Estimated by a model fitted to DFT

| formula | method | remark | separation work [J/m²] |
|---|---|---|---|
| P3121 Te(10-10) on R-3m CuCrO2(1-102) | estimated r2SCAN+rVV10 | - | 0.6 |
| NbIr(101) [P4/mmm]/Rb2ZnCl4(001) [Pnma] stack | estimated r2SCAN+rVV10 | this method failed a lab check: work of separation | 0.7 |
| Sc4C3(110) [I-43d]/BaZnF4(010) [Cmc2_1] stack | estimated r2SCAN+rVV10 | - | 1.2 |
| LaGa2(10-12) [P6/mmm]/Ta2B(211) [I4/mcm] stack | estimated r2SCAN+rVV10 | - | 2.9 |
| HfO2(001) [P4_2/nmc]/SrHCl(001) [P4/nmm] stack | estimated r2SCAN+rVV10 | - | 0.3 |
| Os(10-10) [P6_3/mmc]/HfS3(001) [P2_1/m] stack | estimated r2SCAN+rVV10 | this method failed a lab check: work of separation | 1.4 |
| AuSn(0001) [P6_3/mmc]/TbHg(111) [Pm-3m] stack | estimated r2SCAN+rVV10 | - | 2.9 |
| ThRh3(100) [Pm-3m]/RbI(110) [Fm-3m] stack | estimated r2SCAN+rVV10 | this method failed a lab check: work of separation | 0.9 |
| ZnF2(101) [P4_2/mnm]/CaSnO3(010) [Pnma] stack | estimated r2SCAN+rVV10 | - | 1 |
| W5Si3(100) [I4/mcm]/Zr2InN(10-10) [P6_3/mmc] stack | estimated r2SCAN+rVV10 | - | 1.8 |
| PdAs2(111) [Pa-3]/Na3P(10-10) [P6_3/mmc] stack | estimated r2SCAN+rVV10 | this method failed a lab check: work of separation | 1.1 |
| CdZnTe2(112) [P-4m2] [zincblende (110)]/TlF3(010) [Pnma] stack | estimated r2SCAN+rVV10 | - | 0.7 |
| Pd3Sn(100) [Pm-3m]/LaSb(100) [Fm-3m] stack | estimated r2SCAN+rVV10 | - | 2.4 |
| Ho(0001) [P6_3/mmc]/BaS(100) [Fm-3m] stack | estimated r2SCAN+rVV10 | this method failed a lab check: work of separation | 0.9 |
| Fe2B(101) [I4/mcm]/Ru5Si3(010) [Pbam] stack | estimated r2SCAN+rVV10 | - | 4.5 |
| LaB6(111) [Pm-3m]/PdCu3(111) [Pm-3m] stack | estimated r2SCAN+rVV10 | - | 2.3 |
| RuO2(101) [P4_2/mnm]/SrGeTeO6(11-20) [P312] stack | estimated r2SCAN+rVV10 | this method failed a lab check: work of separation | 1.4 |
| ZnFe2O4(100) [Fd-3m]/BaSnO3(100) [Pm-3m] stack | estimated r2SCAN+rVV10 | - | 2 |
| Bi2O2Se(112) [I4/mmm]/MgBr2(0001) [P-3m1] stack | estimated r2SCAN+rVV10 | - | 0.2 |
| Ti3AlC(100) [Pm-3m]/Fe3Al(110) [Fm-3m] stack | estimated r2SCAN+rVV10 | - | 3.8 |
| SrNbO3(100) [Pnma]/YPt3(100) [Pm-3m] stack | estimated r2SCAN+rVV10 | - | 3.4 |
| Nb(110) [Im-3m]/BaTiF6(11-20) [R-3m] stack | estimated r2SCAN+rVV10 | this method failed a lab check: work of separation | 0.8 |
| TiS3(001) [P2_1/m]/Pb3O4(100) [Pbam] stack | estimated r2SCAN+rVV10 | - | 0.3 |
| P63/mmc Zr(0001) on Ccce AuSn4(010) | estimated r2SCAN+rVV10 | - | 2.8 |